Surrogate-model predictions

According to surrogate HSE06 hybrid DFT, a nearest-neighbor O_S–Ge_W pair in 2H-tungsten disulfide has an association energy (energy released on pairing) for (Ge_W–O_S)′′ formed from Ge_W′′ + O_S× of 0.17 eV.